Properties predicted by machine learning for possibly hypothetical materials (not simulated directly)

As₂S₃ [C2/m, #12], at 300 K; ML-r2SCAN meta-GGA; k_L (no isotope scattering) 1.62 W m⁻¹ K⁻¹
Be₃Mn₄Si₃O₁₂Se [P4̄3n, #218]; ML-r²SCAN+U (remark: without LO-TO splitting); highest optical phonon frequency at Γ 997 1/cm
rhombohedral lanthanum aluminate (0001)/cubic beryllium selenide (110) heterostructure; ML-r²SCAN+rVV10 with HSE06 band edges; valence band discontinuity ΔE_v (positive if higher in LaAlO₃) -3.00 eV
TlBe₄S₈ [P2₁/m, #11]; ML-r2SCAN meta-GGA; E_f -0.68 eV per atom
trigonal hafnium diselenide (0001)/trigonal beryllium fluoride (101̄1) heterostructure; ML-r²SCAN+rVV10 with HSE06 band edges; valence band discontinuity ΔE_v (positive if higher in HfSe₂) 6.43 eV
GeNb₂O₇ (001) surface [C2/c, #15], from the bulk band edges; ML-HSE06 hybrid DFT; ionisation energy 8.92 eV
CuS [P3̄m1, #164]; ML-r2SCAN meta-GGA; room-temperature resistivity 34.5 μΩ-cm
RbAg₃FeTa₃O₁₂ [P2₁/m, #11], neutral O vacancy defect, O-rich; ML-r2SCAN meta-GGA; formation enthalpy 0.83 eV